These calculated values have been blurred a little, so none is exact

{"formula": "BN", "sg": "F-43m", "case": "vacancy left by a missing B atom with a single C atom replacing B as its nearest neighbour", "xc": "approximate HSE06", "binding energy for C_B(+1) + v_B(0) → C_B–v_B(+1) [eV]": -0.11}
{"formula": "2H-MoS2", "case": "Re on Mo's site next to a vacancy of Mo", "xc": "approximate HSE06", "remark": "the donor level of Re_Mo is probably too deep", "neutral complex dissociation energy [eV]": 1.43}
{"formula": "In0.5Ga0.5As, with In and Ga in alternate (001) planes (the real alloy is mostly random)", "case": "S-on-As substitution adjacent to one H atom in an interstitial position", "xc": "approximate HSE06", "pair binding energy for a Fermi level at the conduction band's bottom [eV]": 0.69}
{"formula": "diamond-cubic Ge", "sg": "Fd-3m", "case": "nearest-neighbor pair of tin substituting for germanium and tin on the germanium site", "xc": "approximate HSE06", "binding energy with the Fermi level at the conduction band's bottom [eV]": 0.45}
{"formula": "low quartz (SiO2)", "case": "one F atom in an interstitial position adjacent to one Sn atom in place of a host Si atom", "xc": "approximate HSE06", "remark": "Sn_Si–F_i can rearrange into a lower defect; F_i can rearrange into a lower defect", "binding energy of the 0 complex [eV]": 0.48}
{"formula": "ZnTe", "sg": "F-43m", "case": "vacancy on the Zn site beside a vacancy on the Te site", "xc": "approximate HSE06", "remark": "v_Te can rearrange into a lower defect", "binding energy (positive if they attract) (v_Te(+2) + v_Zn(-2) → v_Te–v_Zn(0)) [eV]": 1.79}
{"formula": "3C-SiC", "case": "V_Si defect as a nearest neighbour of N substituting for C", "xc": "approximate HSE06", "remark": "v_Si can rearrange into a lower defect", "binding energy (positive if they attract) (N_C(+1) + v_Si(-1) → N_C–v_Si(0)) [eV]": 1.88}
{"formula": "zinc-blende ZnS", "sg": "F-43m", "case": "Cl_S-H_i complex", "xc": "approximate HSE06", "charge-neutral pair binding energy [eV]": 2.74}